Estimates for ideal, clean interfaces

formula & theory & remark & result \\
\hline
Im-3m Cr(100) on I4/mcm CuAl2(110) & ML-r2SCAN+rVV10 & - & ideal work of separation (W_sep) 3.15 J/m2 \\
cubic Nb3Al2C (110)/orthorhombic Ni2Si (001) & ML-r2SCAN+rVV10 & - & ideal work of separation (W_sep) 4.16 J/m2 \\
P6/mmm YB2(11-20) on Cmcm CrB(010) & ML-r2SCAN+rVV10 & - & ideal work of separation (W_sep) 3.98 J/m2 \\
Li (110) on a C40-structured TaSi2 (11−21) substrate & ML-r2SCAN+rVV10 & this method has passed no lab check, and failed one on pairs that react & separation work 2.18 J/m2 \\
α-V3S (110)/orthorhombic YF3 (010) & ML-r2SCAN+rVV10 & this method failed a lab check: work of separation & ideal work of separation (W_sep) 0.69 J/m2 \\
Im-3m Nb(110) on I4/mcm Pt3Ge(211) & ML-r2SCAN+rVV10 & - & ideal work of separation (W_sep) 4.73 J/m2 \\
tetragonal Fe2B (211)/cubic CoGa (110) & ML-r2SCAN+rVV10 & - & ideal work of separation (W_sep) 3.68 J/m2 \\
cubic MgPd (110)/3C-Ag (111) & ML-r2SCAN+rVV10 & - & ideal work of separation (W_sep) 2.33 J/m2 \\
tetragonal BaNb4O6 (001)/tetragonal Ba2CaWO6 (001) & ML-r2SCAN+rVV10 & this method failed a lab check: work of separation & ideal work of separation (W_sep) 2.66 J/m2 \\
hexagonal TiB2 (0001)/rhombohedral Ba3Nb2O8 (01-12) & ML-r2SCAN+rVV10 & this method failed a lab check: work of separation & ideal work of separation (W_sep) 1.75 J/m2 \\
cubic Mo3Ge (100)/hexagonal Ti (0001) & ML-r2SCAN+rVV10 & - & ideal work of separation (W_sep) 5 J/m2 \\
cubic Si (110)/orthorhombic SnWO4 (010) & ML-r2SCAN+rVV10 & - & ideal work of separation (W_sep) 1.08 J/m2 \\
R3m NiS(10-11) on Cmcm Ta3N5(110) & ML-r2SCAN+rVV10 & this method failed a lab check: work of separation & ideal work of separation (W_sep) 1.03 J/m2 \\
P6/mmm TiB2(0001) on R-3m TlBiTe2(0001) & ML-r2SCAN+rVV10 & this method failed a lab check: work of separation & ideal work of separation (W_sep) 2.32 J/m2 \\
eulytine-type Bi4Ge3O12 (100)/orthorhombic ZnAs (100) & ML-r2SCAN+rVV10 & - & ideal work of separation (W_sep) 0.9 J/m2 \\
cubic LaTe (100)/SiC (100) [F-43m] & ML-r2SCAN+rVV10 & this method failed a lab check: work of separation & ideal work of separation (W_sep) 3.58 J/m2 \\